Estimated by a model fitted to DFT

Task: estimate the ML-estimated r2SCAN+rVV10 result for the zircon-type ThSiO$_4$(100)/orthorhombic Y$_3$TaO$_7$(110) interface.
Answer: work of separation 1.95 J m⁻²

Task: estimate the ML-estimated r2SCAN+rVV10 result for the orthorhombic Mo$_2$C(111)/cubic Nb$_3$Al$_2$C(100) interface.
Answer: work of separation 5.06 J m⁻²

Task: estimate the ML-estimated r2SCAN+rVV10 result for the anti-ThCr2Si2-type Gd$_2$BiO$_2$(103)/orthorhombic Sr$_2$Ta$_2$O$_7$(010) interface (remark: this method failed a lab check: work of separation).
Answer: work of separation 0.89 J m⁻²

Task: estimate the ML-estimated r2SCAN+rVV10 result for the cubic BaMoO$_3$(110)/orthorhombic BaPdS$_2$(110) interface (remark: this method failed a lab check: work of separation).
Answer: work of separation 0.79 J m⁻²

Task: estimate the ML-estimated r2SCAN+rVV10 result for P63/mmc Cd(0001) on Fm-3m Li2Te(111) (remark: this method failed a lab check: work of separation).
Answer: work of separation 0.44 J m⁻²

Q: What does ML-estimated r2SCAN+rVV10 give for the Ag(001)–wolframite-structured MgWO$_4$(010) interface (remark: this method failed a lab check: a work of adhesion's change between two substrates)?
A: The work of separation is 0.58 J m⁻².

Task: estimate the ML-estimated r2SCAN+rVV10 result for Pm-3m YbPd(110) on Pm-3m KMgF3(100) (remark: this method failed a lab check: work of separation).
Answer: work of separation 0.87 J m⁻²

Task: estimate the ML-estimated r2SCAN+rVV10 result for P42/mnm IrO2(110) on I4/mmm In(001).
Answer: work of separation 2.53 J m⁻²